Crystal  Theory  Remark  Estimated Tauc optical gap [eV]
amorphous Sb17Ge32Ir17Te34  ML-r2SCAN with HSE06's shift  a learned potential made the glass; this method failed a lab check  0.84
non-crystalline (Si$_{0.56}$Sn$_{0.31}$Ge$_{0.13}$)O$_2$  ML-r2SCAN with HSE06's shift  a learned potential made the glass; this method failed a lab check  4.09
amorphous Sc81La19 oxynitride with 19% N  ML-r2SCAN with HSE06's shift  a learned potential made the glass; this method failed a lab check  3.70
non-crystalline Si-Mg-Zr-O (cation ratio Si:Mg:Zr = 63:26:11)  ML-r2SCAN with HSE06's shift  a learned potential made the glass; this method failed a lab check  5.87
non-crystalline arsenic-sulfur (31 at.% As and 69 at.% S)  ML-r2SCAN with HSE06's shift  a learned potential made the glass; this method failed a lab check  2.19
non-crystalline Sr-Hf-Ti-O (cation ratio Sr:Hf:Ti = 39:37:24)  ML-r2SCAN with HSE06's shift  a learned potential made the glass; this method failed a lab check  4.68
non-crystalline Al-Ca-O (cation ratio Al:Ca = 65:35)  ML-r2SCAN with HSE06's shift  a learned potential made the glass; this method failed a lab check  5.43
non-crystalline indium-germanium-selenium-sulfur (23 at.% In, 42 at.% Ge, 30 at.% Se and 5 at.% S)  ML-r2SCAN with HSE06's shift  a learned potential made the glass; this method failed a lab check  0.40
non-crystalline Ca-Zr-Hf-O (cation ratio Ca:Zr:Hf = 47:46:7)  ML-r2SCAN with HSE06's shift  a learned potential made the glass; this method failed a lab check  5.31
non-crystalline Zr/Ca-doped SiO$_2$ (15 cation % Zr and 5 cation % Ca)  ML-r2SCAN with HSE06's shift  a learned potential made the glass; this method failed a lab check  6.05
amorphous N51Ti49 oxide  ML-r2SCAN with HSE06's shift  a learned potential made the glass; this method failed a lab check  3.87
non-crystalline Ti-Hf-Al-La-O (cation ratio Ti:Hf:Al:La = 28:26:23:23)  ML-r2SCAN with HSE06's shift  a learned potential made the glass; this method failed a lab check  4.51
non-crystalline La-Ba-Hf-O (cation ratio La:Ba:Hf = 62:29:9)  ML-r2SCAN with HSE06's shift  a learned potential made the glass; this method failed a lab check  4.62
non-crystalline Sr-doped Li$_2$O (3 cation % Sr)  ML-r2SCAN with HSE06's shift  a learned potential made the glass; this method failed a lab check  4.82
non-crystalline indium-antimony-selenium (21 at.% In, 11 at.% Sb and 68 at.% Se)  ML-r2SCAN with HSE06's shift  a learned potential made the glass; this method failed a lab check  1.31
non-crystalline tantalum-germanium-selenium (12 at.% Ta, 24 at.% Ge and 64 at.% Se)  ML-r2SCAN with HSE06's shift  a learned potential made the glass; this method failed a lab check  1.58